## film of Ga(010) on CaF<sub>2</sub>(110) (fluorite type)
ML-r2SCAN+rVV10 with HSE06 band edges results
electron injection barrier: 4.18 eV

## tetragonal Ca<sub>4</sub>FeCo (space group P4/mmm)
ML-DFT-r2SCAN results
ω<sub>p</sub>: 2.42 eV